La2Pt2Si (space group Immm), (015) surface | ML-RPBE | adsorption energy of O by RPBE: -2.0 eV
lanthanum platinum magnesium telluride La2Pt4MgTe3 (space group P-4m2), (112) surface plane | ML-RPBE | adsorption energy of CO by RPBE: -1.1 eV
Cu21PdPt7Au3 (space group P-31m), (10-11) surface | ML-RPBE | adsorption energy of OH by RPBE: 0.2 eV
Zr2Nb3Re intermetallic (space group P4/mmm), (101) surface plane | ML-RPBE | adsorption energy of CO by RPBE: -2.7 eV
As (arsenic) (space group P3121), (10-11) surface plane | ML-RPBE | adsorption energy of H by RPBE: 0.4 eV
scandium cadmium nitride Sc2CdN (space group P63/mmc), (0001) surface plane | ML-RPBE | adsorption energy of CO by RPBE: -2.4 eV
TaCuPd4Pt4 intermetallic (space group Cmmm), (010) surface plane | an ML model of the study of adsorption in HSE06+D4 (starting from r2SCAN's structures) | adsorption energy of Cl by HSE06+D4: -0.9 eV
ordered Mg0.5Zn0.5SnAs2 (space group I-4), (100) surface plane | ML-RPBE | adsorption energy of H by RPBE: 0.1 eV
Hf3Ni3Bi4 intermetallic (space group I-43d), (310) surface plane | an ML model of the study of adsorption in HSE06 (starting from r2SCAN's structures) | adsorption energy of CO by HSE06: -2.1 eV
zirconium niobium carbide Zr5NbC6 (space group P4/mmm), (111) surface plane | ML-RPBE | adsorption energy of S by RPBE: -1.6 eV
CeThSi4 (space group I-4m2), (101) surface | ML-RPBE | adsorption energy of N by RPBE: -1.2 eV
Mg17TlAl11 intermetallic (space group Cm), (20-1) surface plane | ML-DFT-r2SCAN | adsorption energy of H by r2SCAN: -0.2 eV
Pd8InAl2 intermetallic (space group C2/m), (101) surface plane | an ML model of the study of adsorption in HSE06+D4 (starting from r2SCAN's structures) | adsorption energy of Cl by HSE06+D4: -1.3 eV
Be6ZrO8 (space group Fm-3m), (110) surface | an ML model of the study of adsorption in HSE06 (starting from r2SCAN's structures) | adsorption energy of H2O by HSE06: -1.0 eV
scandium tungsten nitride Sc2W6N11 (space group Cm), (13-1) surface plane | ML-RPBE | adsorption energy of O by RPBE: -0.9 eV
HfPdGa2 intermetallic (space group P42/mmc), (112) surface plane | ML-DFT-r2SCAN | adsorption energy of H2O by r2SCAN: -1.0 eV
americium molybdenum oxide AmMoO2 (space group P2/c), (001) surface plane | ML-BEEF-vdW, on RPBE's structures | adsorption energy of O by BEEF-vdW: -0.7 eV
YP (yttrium(III) phosphide) (space group Fm-3m), (100) surface plane | ML-RPBE | adsorption energy of OH by RPBE: 0.1 eV
Pt5CdBi intermetallic (space group P4/mmm), (102) surface plane | ML-RPBE | adsorption energy of O by RPBE: 1.3 eV
NaLa2Y (space group R-3m), (01-12) surface | ML-BEEF-vdW, on RPBE's structures | adsorption energy of CO by BEEF-vdW: -2.4 eV
niobium tantalum carbide Nb2TaC3 (space group Immm), (130) surface plane | an ML model of the study of adsorption in HSE06+D4 (starting from r2SCAN's structures) | adsorption energy of H2O by HSE06+D4: -0.7 eV
TiZnGaAl intermetallic (space group Pmmm), (111) surface plane | an ML model of the study of adsorption in HSE06 (starting from r2SCAN+rVV10's structures) | adsorption energy of CO by HSE06: -1.6 eV
MnGa10Co10Cu intermetallic (space group P4/mmm), (105) surface plane | ML-DFT-r2SCAN | adsorption energy of N by r2SCAN: -0.6 eV
strontium lanthanum zinc antimonide Sr2La7ZnSb9 (space group C2/m), (10-1) surface plane | ML-DFT-r2SCAN | adsorption energy of Cl by r2SCAN: -1.6 eV
Rh4Pt3Zn intermetallic (space group C2/m), (010) surface plane | ML-DFT-r2SCAN | adsorption energy of OOH by r2SCAN: 3.3 eV
manganese tungsten nitride Mn3W2N4 (space group Pnma), (100) surface plane | an ML model of the study of adsorption in HSE06 (starting from r2SCAN's structures) | adsorption energy of O by HSE06: -0.4 eV
yttrium telluride Y10Te19 (space group P42/n), (001) surface plane | an ML model of the study of adsorption in HSE06+D4 (starting from r2SCAN+rVV10's structures) | adsorption energy of O by HSE06+D4: 0.2 eV
Mg13Au2 intermetallic (space group P-1), (113) surface plane | ML-DFT-r2SCAN | adsorption energy of O by r2SCAN: -2.3 eV
PbPr2Se4 (space group I-42d), (100) surface | ML-RPBE | adsorption energy of N by RPBE: 1.8 eV
Co4IrPt (space group P4/mmm), (101) surface | ML-RPBE | adsorption energy of Cl by RPBE: -1.0 eV
LaScSnIr (space group P-1), (212) surface | ML-RPBE | adsorption energy of CH3 by RPBE: 0.4 eV
CrLiO6Te2 (space group I-42d), (110) surface plane | an ML model of the study of adsorption in HSE06 (starting from r2SCAN's structures) | adsorption energy of H by HSE06: -0.2 eV